Approximate values from a learned model for materials that may not exist (not simulated directly).

| crystal | space group | system | functional | remark | result |
|---|---|---|---|---|---|
| mercury zinc selenide (HgZn3Se4) | Pmn2_1 | - | ML-r²SCAN and r²SCAN+rVV10 | - | high-frequency dielectric constant 7.24 |
| Sr2Zn2BN3 | Immm | - | ML-r2SCAN meta-GGA | - | predicted energy gap 0.00 eV |
| amorphous Mo57Zr43 oxynitride with 7% N | - | - | ML-r²SCAN+rVV10 | a learned potential made the glass | mass density 5.28 g/cm^3 |
| intermetallic Y2La8Ag9 | I4/mmm | - | ML-r2SCAN meta-GGA | - | formation enthalpy -0.24 eV/atom |
| Nb2Ta5Pa3Sr5O30 | P-1 | - | ML-r2SCAN meta-GGA | - | formation enthalpy -3.39 eV/atom |
| interface of In0.625Ga0.375As0.5625P0.4375 with AlAsSb (6.25% Sb), pseudomorphic on In0.75Al0.25As(001) | - | - | ML-HSE06 with spin–orbit coupling | this method failed a lab check | valence band lineup (In0.625Ga0.375As0.5625P0.4375 measured from AlAs0.9375Sb0.0625) 0.15 eV |
| calcium magnesium fluoride (CaMg2F6) | P4_2/mnm | - | ML-r2SCAN meta-GGA | - | static relative permittivity 5.79 |
| Gd2AlSO6 | P21/m | - | ML-r2SCAN meta-GGA | - | incompressibility 158 GPa |
| Ba2RuZrO6 | R3 | - | ML-r2SCAN meta-GGA | - | formation enthalpy -2.79 eV/atom |
| GaRhSi | Pnma | - | ML-HSE06 hybrid DFT | - | predicted energy gap 0.00 eV |
| intermetallic HfAg4 | I4/m | paired Ag-on-Hf and Hf-on-Ag antisites, charge: 0 | ML-r2SCAN meta-GGA | - | swap energy ΔE_swap for two nearby atoms 1.24 eV |
| a-Ge29Sb9Se62 | - | - | ML-HSE06 hybrid DFT | a learned potential made the glass | predicted electronic band gap ignoring tail states 2.12 eV |
| francium sodium silver hydride (Fr3NaAg2H6) | P-3m1 | - | ML-r2SCAN meta-GGA | - | effective mass (holes) 1.26 m₀ |
| Pb3Nb on amorphous Al2O3 | - | - | ML-r2SCAN meta-GGA | a learned potential made the glass; this method failed a lab check | effective workfunction Φ_eff 4.14 eV |
| a-Si0.82Ta0.18O1.443N0.431 | - | - | ML-HSE06 hybrid DFT | a learned potential made the glass | predicted gap with tail states 3.51 eV |
| radium indium oxide (RaIn2O4) | P2_1/m | point defect O_i, in the growth that favours it most | ML-r²SCAN with HSE06 band edges | further charges may be stable | defect formation enthalpy with the Fermi energy at midgap 1.89 eV |
| interface between Pb(111) and rutile-structured TiO2(100) | - | - | ML-r²SCAN+rVV10 | this method failed a lab check | interface separation energy 0.42 J m⁻² |
| Mg9Ge5As12Ir12Pt3 | Pmmm | - | ML-r2SCAN meta-GGA | - | plasma frequency 2.90 eV |
| scandium iridium oxide (Sc3IrO6) | R-3 | point defect Na_i | an ML model of the study of a defect (r²SCAN, against HSE06's band edges) | further charges may be stable | formation energy of the defect with the Fermi level at mid-gap, under growth conditions that favour it 3.78 eV |
| Pt8Zn2Si | C2/m | - | ML-r2SCAN meta-GGA | - | modulus of elasticity in shear 56 GPa |
| stack of two MgGa2Se4 monolayers | - | - | ML-r²SCAN+rVV10 | this method failed a lab check | separation energy per unit area 0.246 J m⁻² |
| Ni3Hf3Po2Te13 | Cmcm | - | ML-r²SCAN+rVV10 | - | formation enthalpy -0.47 eV/atom |
| Ba2CaB2O6 | C2/m | point defect N_O | ML-r²SCAN with HSE06 band edges | further charges may be stable | (0/-1) CTL above the VBM 2.82 eV |
| 1L WSe2 covered by a-LaTaO4 | - | - | ML-r²SCAN with hybrid band edges | a learned potential made the glass; this method failed a lab check | electron injection barrier 1.92 eV |
| intermetallic ScZnSn | Pnma | - | ML-r2SCAN meta-GGA | - | plasma frequency 3.11 eV |
| zirconium molybdenum tungsten oxide (Zr3Mo2W4O24) | C2/c | paired W-on-Zr and Zr-on-W antisites, charge: 0 | ML-r²SCAN+rVV10 | - | swap energy ΔE_swap for two nearby atoms 2.76 eV |
| intermetallic Mn3Ga3Mo2Pt | P-3m1 | - | ML-r2SCAN meta-GGA | - | electrical resistivity at 300 K 61 μΩ cm |
| CuAlScKF9 | C2/c | - | ML-r2SCAN meta-GGA | - | static relative permittivity 7.7 |
| Sb4P6Se18 | P2_1/c | point defect N_Se, in the growth that favours it most | ML-r²SCAN+rVV10 with HSE06 band edges | further charges may be stable | defect formation enthalpy with the Fermi energy at midgap 1.76 eV |
| NiGaAtO6 | Cm | - | ML-HSE06 hybrid DFT | - | predicted energy gap 0.84 eV |
| intermetallic SrPt2Zn3 | R3m | (01-12) face | ML-RPBE | - | *H2O adsorption energy ΔE from RPBE -0.49 eV |
| a-Si33Se49S18 | - | - | an ML model of a learned potential | - | mass density 2.67 g/cm^3 |